Estimated by a model fitted to DFT

Q: What does ML-HSE06 hybrid DFT give for a substitutional Zn impurity at the C site complexed with vanadium in an interstitial position in 4H-SiC (space group No. 186)?
A: The association energy for (Zn_C-vanadium_i)^+ formed from Zn_C^- + vanadium_i^2+ (positive = bound) is 2.89 eV.